Machine-learning estimates, not calculations

According to estimated r2SCAN+rVV10, monoclinic TaTe2 (20-1) grown on hexagonal CaIn2P2 (0001) (remark: this method failed a lab check: work of separation) has a work of separation of 0.98 J/m².
At the estimated r2SCAN+rVV10 level, hexagonal NbAu2 (11-20) grown on cubic AlP (100) (remark: this method failed a lab check: work of separation) shows a work of separation of 2.65 J/m².
At the estimated r2SCAN+rVV10 level, tetragonal Hf2Si (001) grown on cubic KZnF3 (100) (remark: this method failed a lab check: work of separation) shows a work of separation of 2.24 J/m².
According to estimated r2SCAN+rVV10, monoclinic TiO (201) grown on cubic ScPd3 (110) has a work of separation of 2.78 J/m².
According to estimated r2SCAN+rVV10, the TiAl (101)–SrO (001) interface (remark: this method failed a lab check: a work of adhesion's change between two substrates) has a work of separation of 1.06 J/m².
According to estimated r2SCAN+rVV10, the Pb (111)–Sr-ended SrHfO3 (101) interface (remark: this method failed a lab check: a work of adhesion's change between two substrates) has a work of separation of 0.54 J/m².
According to estimated r2SCAN+rVV10, the CoAl (110)–SrSnO3 (001) interface (remark: this method failed a lab check: a work of adhesion's change between two substrates) has a work of separation of 2.42 J/m².
At the estimated r2SCAN+rVV10 level, Fm-3m Co2MnSn(111) on P-3m1 PtSe2(0001) shows a work of separation of 2.01 J/m².
According to estimated r2SCAN+rVV10, cubic BAs (110) grown on cubic SrPo (100) has a work of separation of 0.53 J/m².
At the estimated r2SCAN+rVV10 level, the Pb (001)–LiYF4 (101) interface (remark: this method failed a lab check: a work of adhesion's change between two substrates) shows a work of separation of 0.26 J/m².
At the estimated r2SCAN+rVV10 level, Fm-3m InTe(100) on P4/mmm TaRu(101) shows a work of separation of 2.14 J/m².
According to estimated r2SCAN+rVV10, the Nb (110)–TiSi (110) interface (remark: this method has passed no lab check, and failed one on pairs that react) has a work of separation of 3.46 J/m².